Throughout this document, values are a machine-learned model's estimates of what the named functional would produce, not calculations or measurements. Some random noise has been added.

Entry for the Mo interstitial at the interface of Si(110) with an overlayer of YGe (remark: an idealized interface): surrogate r2SCAN solute segregation energy (energy with the dopant at its preferred interface site less that with it in the semiconductor) = -2.8 eV.
As for an empty O lattice site with a single W atom replacing Zr as its nearest neighbour in Hf0.5Zr0.5O2 in hafnia's polar orthorhombic form, with Hf and Zr in alternate (001) planes, the neutral complex binding energy with surrogate HSE06 comes out at 2.05 eV.
The defect binding energy (pair and separate parts all uncharged, positive means bound) obtained with surrogate HSE06 for a pair of adjacent defects in rutile GeO2 comprising substitutional Fe on the Ge site and a single C atom replacing Ge is 1.3 eV.
Our surrogate r2SCAN estimate of the interface segregation energy (referenced to the dopant inside the semiconductor, negative if the best interface site attracts it) for one Cu atom in an interstitial position at an interface site in the Na (bcc)/Si(110) stack (remark: an idealized interface) is -1.5 eV.
The surrogate r2SCAN number for the relaxed work of adhesion of the Ni(111)-on-LaInO3(100) (orthorhombic perovskite structure) interface carrying B at 3/4 monolayer coverage (remark: not checked against measurements) is about 1.4 J/m².
In surrogate HSE06, the binding energy (drop in energy from two distant neutral defects to one neutral pair) associated with the Ga_Zr substitutional defect with the Ag-on-Hf substitution as its nearest neighbour in HfZrO4 is 0.2 eV.
With surrogate r2SCAN, the bulk-to-interface transfer energy (dopant energy at the best interface site minus that in the semiconductor) for the YGa2/Si(111) interface with a substitutional Se atom (remark: an idealized interface) is about -2.1 eV.
System: the 1NN complex of an extra Zn atom on the monolayer with a single Mn adatom in monolayer MoSe2; functional: surrogate HSE06; pair stabilization energy (energy saved by combining two neutral defects into a neutral complex): about 1.5 eV.
Entry for 3C-SiC containing one As atom in place of a host C atom and a single C interstitial as nearest neighbours: surrogate HSE06 binding energy (neutral pair relative to its separate neutral parts, positive if bound) = 0.8 eV.
What does surrogate r2SCAN give for the bulk-to-interface transfer energy (dopant energy at the best interface site minus that in the semiconductor) of one B atom in place of a host Si atom at the buried interface of Hf5Ge3 (Mn5Si3 type)-covered Si(111) (remark: an idealized interface)? -1.4 eV.
The short answer is that the surrogate r2SCAN+rVV10 interfacial work of separation for an interface holding S at a coverage of 1.08 ML between Ti(0001) and LaScO3(010) (orthorhombic perovskite structure) (remark: this method failed a lab check: a work of adhesion's change between two substrates) is 0.39 J/m2.
